The numbers that follow are not calculations or measurements: all are machine-learned estimates of what the specified method would give. Some random noise has been added.

What does surrogate HSE06 give for the pair stabilization energy (energy saved by combining two neutral defects into a neutral complex) of the 1NN complex of the Ni-on-Ge substitution with the B_Ge substitutional defect in Ge? -0.1 eV.
The surrogate HSE06 prediction for the binding energy (drop in energy from two distant neutral defects to one neutral pair) of one B atom in place of a host Ge atom paired with Cd substituting for Ge at nearest-neighbour distance in germanium is 0.7 eV.
Here the neutral-state binding energy for Zn at an interstitial site in the first coordination shell of F on the Si sublattice in Si is given by surrogate HSE06 as 3.23 eV.
For the interstitial detachment energy (cost of moving the added interstitial far from the cluster, all species neutral) of a vacancy whose nearest neighbours include four As in germanium after capturing an extra Co atom between lattice sites, surrogate HSE06 yields 2.5 eV.
Note on a pair of adjacent defects in Ge (Fd-3m) comprising a vacancy and a single Ti interstitial: pair binding strength (energy by which the neutral pair lies below its separate neutral constituents) with surrogate HSE06 is 2.76 eV.
With the surrogate HSE06 functional, the interstitial binding energy (relative to the existing neutral cluster and a distant neutral interstitial, positive if bound) for a cluster of two Bi substituted next to a vacancy in Ge (Fd-3m) with interstitial Au attached works out to 2.9 eV.
This section concerns a monovacancy with three Se substituted in its first shell in Ge after capturing an extra O atom between lattice sites (remark: all defects neutral), whose incremental interstitial binding energy in surrogate HSE06 is 1.03 eV.
Evaluating the binding energy (drop in energy from two distant neutral defects to one neutral pair) for one In atom in place of a host Si atom in the first coordination shell of a single Cd atom replacing Si in Si (Fd-3m) with surrogate HSE06 gives 0.95 eV.
Using surrogate HSE06, we find that the binding energy (energy released when two neutral defects form a neutral pair) for one Na atom in an interstitial position and Se on the Si sublattice on neighbouring sites in Si (Fd-3m) is about 0.5 eV.
Note on O at an interstitial site attached to a dopant-vacancy complex of composition Ge2V in Si (Fd-3m) (remark: all defects neutral): interstitial trapping energy with surrogate HSE06 is about 2.5 eV.
The surrogate HSE06 prediction for the pair binding energy (neutral charge states, negative if unbound) of one Mn atom in place of a host Ge atom adjacent to Sc occupying one Ge site in SiGe, ordered as zinc blende (the real alloy is random) is 1.0 eV.
Note on a pair of adjacent defects in SiGe, ordered as zinc blende (the real alloy is random) comprising a single Hf interstitial and substitutional Co on the Ge site: complex binding energy (sum of the two neutral formation energies minus that of the neutral pair) with surrogate HSE06 is 2.5 eV.
In this work, the neutral-pair binding energy for F on the Ge sublattice and a single S interstitial in adjacent positions in the SiGe, ordered as zinc blende (the real alloy is random) lattice at the surrogate HSE06 level is about 3.4 eV.
The predicted pair binding strength (energy by which the neutral pair lies below its separate neutral constituents) for one Cr atom in an interstitial position directly beside an interstitial O atom in silicon, using surrogate HSE06, is 0.18 eV.
With exchange and correlation described by surrogate HSE06, the association energy (energy released on pairing, with all species neutral) for a pair of adjacent defects in Ge (Fd-3m) comprising Ba occupying one Ge site and the Co interstitial is 2.1 eV.
Property: defect-pair binding energy (all species neutral, positive for attraction); system: Pd occupying one Si site and Au at a site normally held by Si side by side in SiGe, ordered as zinc blende (the real alloy is random); surrogate HSE06 value: 0.7 eV.
If you need the interstitial trapping energy for Ge (Fd-3m) containing an extra Mn atom between lattice sites attached to the dopant-decorated vacancy Zn2V (remark: all defects neutral), surrogate HSE06 gives about 2.1 eV.
